Machine-learning estimates, not calculations

Compound  Functional  Remark  Work of separation [J/m²]
P4/mbm Nb3B2(110) on I4/mmm Ca4P2O(001)  ML-predicted r2SCAN+rVV10  this method failed a lab check: work of separation  1.7
tetragonal MoSi₂(110) on a cubic GaN(110) substrate  ML-predicted r2SCAN+rVV10  this method failed a lab check: work of separation  2.17